| compound | space group | functional | remark | predicted energy difference ΔE (absorption onset minus band gap) [eV] |
|---|---|---|---|---|
| ordered Sr<sub>0.5</sub>Ca<sub>2.5</sub>P<sub>2</sub> | P-3m1, trigonal | ML-r2SCAN shifted to the HSE06 gap | - | 0.63 |
| As2EuO4 | C2, monoclinic | ML-r2SCAN+rVV10 shifted to the HSE06 gap | - | 0.03 |
| La2FePdSb2 | I-42d | ML-r2SCAN shifted to the HSE06 gap | - | 0.28 |
| Ti(HAsO<sub>3</sub>)<sub>2</sub> | P-3m1, trigonal | ML-r2SCAN+rVV10 shifted to the HSE06 gap | - | 0.38 |
| Ba<sub>2</sub>TeO<sub>5</sub> | Cmcm, orthorhombic | ML-r2SCAN shifted to the HSE06 gap | - | 0.71 |
| Rb<sub>2</sub>TiF<sub>6</sub> | Im-3, cubic | ML-r2SCAN shifted to the HSE06 gap | - | 0.04 |
| Ho(SO4)(OH) | P21/c | ML-r2SCAN shifted to the HSE06 gap | 4f levels left out | 0.21 |
| K<sub>2</sub>CaI<sub>2</sub>Cl<sub>2</sub> | I4/mmm, tetragonal | ML-r2SCAN shifted to the HSE06 gap+SOC | - | 0.09 |
| CsTcSeO<sub>3</sub> | I4<sub>1</sub>/a, tetragonal | ML-r2SCAN shifted to the HSE06 gap | - | 0.01 |
| C24Cs26MgO4 | P-3 | ML-r2SCAN+rVV10 shifted to the HSE06 gap | - | 0.30 |
| Lu<sub>3</sub>PaO<sub>7</sub> | P-1, triclinic | ML-r2SCAN shifted to the HSE06 gap | - | 0.23 |
| Ga<sub>2</sub>AlInSe<sub>6</sub> | C2/c, monoclinic | ML-r2SCAN shifted to the HSE06 gap | - | 0.20 |
| HgNiOsO6 | P312 | ML-r2SCAN+U shifted to the HSE06 gap | - | 0.22 |
| Rb2Sc2TiS6 | C2/m | ML-r2SCAN+rVV10 shifted to the HSE06 gap | - | 0.39 |
| NH<sub>4</sub>C<sub>2</sub>HO<sub>4</sub> | P2<sub>1</sub>/c, monoclinic | ML-r2SCAN+rVV10 shifted to the HSE06 gap | - | 0.14 |
| Ba<sub>4</sub>AsPI<sub>2</sub> | P2/m, monoclinic | ML-r2SCAN+rVV10 shifted to the HSE06 gap | - | 0.07 |
| Sr<sub>2</sub>LaScO<sub>5</sub> | C2, monoclinic | ML-r2SCAN shifted to the HSE06 gap | - | 0.40 |
| Mg<sub>4</sub>SbAsI<sub>2</sub> | P2/m, monoclinic | ML-r2SCAN+rVV10 shifted to the HSE06 gap | - | 0.68 |
| Ag<sub>3</sub>SbS<sub>4</sub> | C2, monoclinic | ML-r2SCAN shifted to the HSE06 gap+SOC | - | 0.10 |
| C<sub>2</sub>H<sub>4</sub>CdCl<sub>2</sub>N<sub>4</sub> | P2<sub>1</sub>/c, monoclinic | ML-r2SCAN+rVV10 shifted to the HSE06 gap | - | 0.27 |
| LaBe<sub>3</sub>P<sub>3</sub> | R-3, rhombohedral | ML-r2SCAN shifted to the HSE06 gap | - | 0.65 |
| Cu<sub>4</sub>AlO<sub>8</sub> | P-1, triclinic | ML-r2SCAN+U shifted to the HSE06 gap | - | 0.11 |
| S<sub>20</sub>H<sub>10</sub>F<sub>8</sub>O<sub>4</sub> | P-1, triclinic | ML-r2SCAN+rVV10 shifted to the HSE06 gap | - | 0.08 |
| Cs<sub>3</sub>CrH<sub>6</sub> | Fm-3m, cubic | ML-r2SCAN shifted to the HSE06 gap | - | 0.31 |
| BaNpO<sub>3</sub> | Imma, orthorhombic | ML-r2SCAN shifted to the HSE06 gap | - | 0.23 |
| RbC<sub>3</sub>O<sub>5</sub>N<sub>4</sub>H | P-1, triclinic | ML-r2SCAN shifted to the HSE06 gap | - | 0.04 |
| C13F9ClOS | P21 | ML-r2SCAN+rVV10 shifted to the HSE06 gap | - | 0.07 |
| Hg<sub>2</sub>BiMoS<sub>4</sub>F<sub>2</sub> | P2<sub>1</sub>/c, monoclinic | ML-r2SCAN shifted to the HSE06 gap+SOC | - | 0.26 |
| Sr<sub>2</sub>H<sub>3</sub>I | P-3m1, trigonal | ML-r2SCAN+rVV10 shifted to the HSE06 gap | - | 0.61 |
| Ca2GeF6 | Fm-3m | ML-r2SCAN shifted to the HSE06 gap | - | 0.19 |
| Mg<sub>3</sub>ZrO<sub>5</sub> | Pca2<sub>1</sub>, orthorhombic | ML-r2SCAN+U shifted to the HSE06 gap | - | 0.39 |
| CrHfCl<sub>6</sub> | P-31c, trigonal | ML-r2SCAN+rVV10 shifted to the HSE06 gap | - | 0.01 |